Estimated by a model fitted to DFT

Formula & Symmetry & Case & Method & Remark & Result \\
\hline
GaP (gallium phosphide) & F-43m & diffusion of Ga-site La via Ga vacancies, zinc-blende, -3 charge state & ML-r²SCAN & - & migration barrier 2.44 eV \\
m-HfO2 & - & Mo_Hf–F_i complex & ML-estimated HSE & shallow levels aren't counted & charge-state transition level (0/1-) referenced to the VBM 3.54 eV \\
2H-AlN & - & C_Al–Re_Al complex & estimated HSE & shallow levels aren't counted & charge-state transition level (0/1-) referenced to the VBM 3.89 eV \\
α-stannous oxide & - & substitutional Re on the Sn site next to a K interstitial & surrogate HSE & shallow levels aren't counted & charge-state transition level (3+/2+) referenced to the VBM 0.07 eV \\
diamond cubic Si & - & Co_i–F_i complex & ML-predicted HSE & - & binding energy E_b for Co_i^• + F_i′ → (Co_i-F_i)^× (positive if bound) 0.95 eV \\
c-BN & - & Ga_N–Na_i complex & ML-HSE & shallow levels aren't counted & charge-state transition level (0/1-) referenced to the VBM 3.49 eV \\
diamond-cubic Ge & Fd-3m & Ag_Ge–Se_Ge complex & estimated HSE & shallow levels aren't counted & charge-state transition level (1+/0) referenced to the VBM 0.15 eV \\
tetragonal SrTiO3 & - & Fe_Ti–W_Ti complex & ML-HSE & shallow levels aren't counted & charge-state transition level (3+/2+) referenced to the VBM 0.74 eV \\
TiO2 (titanium oxide) & I41/amd & diffusion of O-site I via O vacancies, anatase, +3 charge state & estimated r²SCAN & - & migration barrier 2.26 eV \\
theta-Al2O3 & C2/m & Be_Al–Sc_Al complex & ML-HSE & - & binding energy E_b for Fermi level at the conduction band minimum (positive if bound) 0.12 eV \\
Sc2O3 (scandium oxide) & Ia-3 & interstitial Mo diffusion, bixbyite, +4 charge state & estimated HSE & - & migration barrier 2.25 eV \\
HfZrO4 (hafnium zirconium oxide) & Pc & Mg_Hf–O_i complex, modeled as an ordered alloy & estimated HSE & - & binding energy E_b for Mg_Hf′′ + O_i′′ → (Mg_Hf-O_i)′′′′ (positive if bound) -0.12 eV \\
m-ZrO2 & - & F_i–Li_i complex & ML-predicted HSE & shallow levels aren't counted & charge-state transition level (1+/0) referenced to the VBM 1.08 eV \\
cubic ZnTe & - & F_Te–V_Te complex & ML-HSE & - & binding energy E_b for F_Te^• + V_Te^•• → (F_Te-V_Te)^••• (positive if bound) -0.16 eV \\
alpha-quartz GeO2 & P3121 & B_Ge–Na_Ge complex & estimated HSE & - & binding energy E_b for B_Ge′ + Na_Ge′′′ → (B_Ge-Na_Ge)′′′′ (positive if bound) -1.4 eV \\
wurtzite GaN & P63mc & Fe on Ga's site next to interstitial Ga & surrogate HSE & shallow levels aren't counted & charge-state transition level (2+/0) under the CBM 0.58 eV \\
4H-SiC & - & Pt_Si–Co_i complex & ML-estimated HSE & - & binding energy E_b for Pt_Si′′ + Co_i^• → (Pt_Si-Co_i)′ (positive if bound) 2.07 eV \\
cubic InP & F-43m & Ag_In–Zn_In complex & estimated HSE & shallow levels aren't counted & charge-state transition level (1-/2-) referenced to the VBM 0.52 eV \\
wurtzite ZnO & - & Sn_Zn–Zn_i complex & ML-predicted HSE & - & binding energy E_b for Sn_Zn^•• + Zn_i^•• → (Sn_Zn-Zn_i)^•••• (positive if bound) -1.9 eV \\
rhombohedral LaAlO3 & R-3c & Mg on La's site next to interstitial Fe & estimated HSE & - & binding energy E_b for Mg_La′ + Fe_i^•••• → (Mg_La-Fe_i)^••• (positive if bound) 1.95 eV \\
wurtzite BeO & P63mc & Ge_Be–Si_O complex & surrogate HSE & shallow levels aren't counted & charge-state transition level (8+/6+) referenced to the VBM 0.27 eV \\
C & Fd-3m & interstitial Be diffusion, diamond-cubic, +2 charge state & surrogate r²SCAN & - & migration barrier 1.05 eV \\
zinc-blende GaAs & F-43m & Cl on As's site next to interstitial vanadium (V, which isn't a vacancy) & estimated HSE & - & binding energy E_b for Cl_As^•• + vanadium_i^• → (Cl_As-vanadium_i)^••• (positive if bound) -0.33 eV \\
CaF2 & Fm-3m & Sb migration by the interstitial mechanism, fluorite-type, charge -1 & ML-predicted r²SCAN & - & migration barrier 0.71 eV \\